- HfN(100)–1L MoSi2N4 interface: ML-r²SCAN+rVV10 unrelaxed work of adhesion 0.83 J m⁻²
- WSi2(110)–1L GeS interface: ML-r²SCAN+rVV10 unrelaxed work of adhesion 1.59 J m⁻²
- monolayer MoTe2 on Al(110): ML-r²SCAN+rVV10 unrelaxed work of adhesion 0.58 J m⁻²
- Ag(110)–1L MoSe2 interface: ML-r²SCAN+rVV10 unrelaxed work of adhesion 0.77 J m⁻²